Neural-network predictions for real and hypothetical materials.

compound; space group; functional; remark; result
intermetallic Ca3NiSn3; C2/m, no. 12; ML-r2SCAN meta-GGA; -; mean imaginary part of the interband dielectric function from 800 to 2500 nm 17
intermetallic CaTiTa; P4/nmm, no. 129; ML-r2SCAN meta-GGA; -; localised surface plasmon Q factor (−ε1/ε2) for 633 nm light 0.3
InGaP (In fraction 0.1875)/AlAsP (P fraction 0.75) heterojunction, pseudomorphic on In0.15Ga0.85As(001); -; ML-HSE06+SOC; -; predicted band gap Eg of AlAs0.25P0.75 1.8 eV
Si-terminated Ti3SiC2 (0001)–Ti (0001) interface; -; ML-r2SCAN+rVV10; this method failed a lab check; work of adhesion (capped at twice the metal surface energy) 4.9 J m-2
TiCdAg2SO3; Cm, no. 8; ML-r2SCAN+rVV10; -; predicted change in band gap per unit volumetric strain -1.3 eV
Ba4SrIn4O16; P-6m2; ML-r2SCAN meta-GGA; -; mn* parallel to the (001) plane 1.2 m_0
intermetallic Sc4Li3Pt; R-3m, no. 166; ML-r2SCAN meta-GGA; -; elastic tensor component C11 101 GPa
Zr2La2O5Te2; F-43m, no. 216; ML-r2SCAN meta-GGA; -; αe 1.8
intermetallic CaPd2In; P4/mmm, no. 123; ML-r2SCAN meta-GGA; -; elastic tensor component C44 35 GPa
cesium yttrium telluride (CsYTe2); R3, no. 146; ML-HSE06 hybrid DFT; -; predicted min. direct gap (incl. SOC) 2.4 eV
lithium chromium oxide (Li5CrO8); P-1, no. 2; ML-r2SCAN+U; -; E-modulus 73 GPa
intermetallic SrPd6Os4; P-6m2, no. 187; ML-r2SCAN meta-GGA; -; largest principal value of ωp 4.1 eV